# Learned estimates of DFT results

At the ML-r2SCAN level, AlDyO6W in Pna2_1 (temperature: 300) shows an isotope-pure κ_ph at T = 300 K, averaged over directions (BTE, r2SCAN) of 7.2 W m-1 K-1.

According to ML-r2SCAN, TlAsO4 in I41/amd (remark: without LO-TO splitting) has an ω_max(Γ) of 882 cm^-1.

At the ML-r2SCAN level, AgDy(SO4)2 in C2/m shows an ion-clamped dielectric constant of 2.79.

At the ML-r2SCAN+rVV10 with HSE06 band edges level, tellurium (10-10) covered by indium monoselenide (0001) (P6_3/mmc) shows a valence band offset of InSe with respect to Te of -0.96 eV.

At the ML model of a dielectric-dependent hybrid + SOC level, the Sr0.5Pb0.5TiO3/NaNb0.75Sb0.25O3 heterojunction, coherently strained to (001)-oriented SrTiO3 (remark: this method failed a lab check) shows a valence band offset of Sr0.5Pb0.5TiO3 with respect to NaNb0.75Sb0.25O3 of 1.44 eV.

At the ML-HSE06 level, La2Se6Tl3U in C2/m shows an estimated energy band gap of 1.67 eV.

At the ML-r2SCAN+rVV10 level, a neutral Se vacancy in GeSe3 in P-1 (Se-rich) shows a formation enthalpy of 0.84 eV.

At the ML-r2SCAN level, CoLaMg6 in P-6m2 shows an ω_p of 2.67 eV.

According to ML-r2SCAN, amorphous aluminum magnesium silicon oxide (Mg/(Al+Mg+Si) = 0.38, Si/(Al+Mg+Si) = 0.23) (remark: a learned potential made the glass) has a ΔE_f of -2.99 eV per atom.

According to ML-RPBE, the (103) facet of Ca5PdRh2 in P4mm has an energy of adsorption of CO (GGA-RPBE) of -1.78 eV.

At the ML-r2SCAN+rVV10 level, the zinc tin arsenide (110)/strontium sulfide (100) interface (remark: this method failed a lab check) shows a separation work of 0.39 J/m².

According to ML-r2SCAN+rVV10, Ca2Zn in R-3m (remark: without LO-TO splitting) has an ω_max(Γ) of 178 cm^-1.